Values estimated by a neural network for possibly hypothetical materials (not calculations):

When a β-(Al0.375Ga0.625)2O3/β-Al0.75In0.25GaO3 heterostructure grown on β-In0.25Ga1.75O3(010) is calculated with an ML model of a dielectric-dependent hybrid with spin–orbit coupling (remark: this method failed a lab check), the hole barrier from the first layer into the second is 0.02 eV.